A fitted model's guesses (not first-principles results)

[ML-r²SCAN] zirconium (Zr) (No. 194), isolated Bi solute atom: solution energy relative to the elemental solute = -0.94 eV
[ML-r²SCAN] fcc copper, isolated Zn solute atom: solution energy relative to the elemental solute = -0.26 eV
[ML-r²SCAN] bcc tungsten, isolated In solute atom: solution energy relative to the elemental solute = 1.98 eV
[ML-r²SCAN] beryllium (Be) (No. 213), isolated W solute atom: solution energy relative to the elemental solute = 1.50 eV
[ML-r2SCAN+rVV10] antimony (Sb) (No. 166), isolated Ga solute atom: solution energy relative to the elemental solute = 0.24 eV
[ML-r²SCAN] Mn (I-43m), dilute Ti solute: solution energy relative to the elemental solute = -0.53 eV
[ML-r²SCAN] bcc niobium, isolated Ru solute atom: solution energy relative to the elemental solute = -1.14 eV